These calculated values have been blurred a little, so none is exact

Formula, Symmetry, System, Method, Remark, Result
InGaZnO4, P2/m, "Sn on In's site next to W on In's site, an ordered alloy", approximate HSE, Sn_In–W_In(+4) may not be converged, transition level above valence band (+4/+3) 1.58 eV
alpha-quartz O2Si, -, B-Hf pair (B_{Si}–Hf_{Si}), approximate HSE, -, binding energy (positive if they attract) (between neutral defects) -0.04 eV
alpha-Al2O3, -, C-Si pair (C_{Al}–Si_{Al}), approximate HSE, -, binding energy (positive if they attract) (C_Al(+1) + Si_Al(+1) → C_Al–Si_Al(+2)) 0.37 eV
zinc-blende AsGa, "F-43m, no. 216", "La_{i} migration, triply positive", approximate HSE, -, migration barrier (in all three dimensions) 1.17 eV
baddeleyite-type HfO2, -, N-Cu pair (N_{O}–Cu_{i}), approximate HSE, the host may rearrange around N_O–Cu_i(-2), transition level above valence band (0/-2) 4.91 eV
zinc-blende InP, F-43m, N on P's site next to a vacancy of P, approximate HSE, -, binding energy (positive if they attract) (between neutral defects) -0.36 eV
bulk 2H-Se2W, "P63/mmc, no. 194", "Li_{i} migration, singly positive", approximate r²SCAN, -, migration barrier (within the (0 0 1) plane) 0.88 eV
3C-CSi, -, C-site vacancy (V_{C}), approximate HSE, -, transition level above valence band (+2/+1) 2.27 eV
zinc-blende Si0.5Ge0.5, -, "B-vacancy pair (B_{Ge}–V_{Ge}), an ordered alloy", approximate HSE, B_Ge–v_Ge(+1) can rearrange into a lower defect; B_Ge–v_Ge(0) can rearrange into a lower defect; at or just beyond a band edge in HSE06, transition level above valence band (+1/0) 0.21 eV
C-type O3Sc2, -, F-vacancy pair (F_{O}–V_{O}), approximate HSE, -, binding energy (positive if they attract) (F_O(+1) + v_O(+2) → F_O–v_O(+3)) -0.17 eV
HfZrO4, Pc, "Ga on Hf's site next to N on O's site, an ordered alloy", approximate HSE, Ga_Hf–N_O(+4) has rearranged away from the named sites; the host may rearrange around N_O(+5); N_O(+5) may not be converged, binding energy (positive if they attract) (Ga_Hf(-1) + N_O(+5) → Ga_Hf–N_O(+4)) 3.25 eV
monoclinic ZrO2, P21/c, Hf on Zr's site next to Sc on Zr's site, approximate HSE, -, transition level above valence band (+2/0) -0.36 eV
hexagonal BN, "P63/mmc, no. 194", "H_{i} migration, singly negative", approximate r²SCAN, -, migration barrier (within the (0 0 1) plane) 0.22 eV
wurtzite AlN, P63mc, S on N's site next to Zr on Al's site, approximate HSE, -, transition level above valence band (+1/0) 4.05 eV
wurtzite ZnO, P63mc, N on O's site next to N on O's site, approximate HSE, the host may rearrange around N_O–N_O(+3), transition level above valence band (+3/+2) 1.38 eV
c-Si, -, Au-Bi pair (Au_{Si}–Bi_{Si}), approximate HSE, -, binding energy (positive if they attract) (Fermi level at the conduction band's bottom) 0.93 eV
2H-MoS2, P63/mmc, O on S's site next to Ta on Mo's site, approximate HSE, -, binding energy (positive if they attract) (Fermi level at mid-gap) 0.55 eV
tetragonal HfO4Si, "I41/amd, no. 141", B-F pair (B_{Si}–F_{O}), approximate HSE, -, binding energy (positive if they attract) (between neutral defects) 6.82 eV
cubic O3Y2, "Ia-3, no. 206", N incorporated on the O sublattice (N_{O}), approximate HSE, -, transition level above valence band (+2/0) 1.48 eV
fluorite CaF2, -, vacancy-H pair (V_{F}–H_{i}), approximate HSE, the atom fills the vacancy, transition level above valence band (+2/0) 4.29 eV
α-quartz GeO2, "P3121, no. 152", "Ga_{i} migration, singly positive", approximate HSE, "The lowest form's or the saddle's largest moves, in the smaller cell and then in HSE06, add up to over 0.8 Å, so HSE06's value is less sure", migration barrier (along [0 0 1]) 0.96 eV
2H-S2W, "P63/mmc, no. 194", O-Re pair (O_{S}–Re_{W}), approximate HSE, the donor level of Re_W is probably too deep, binding energy (positive if they attract) (between neutral defects) 0.27 eV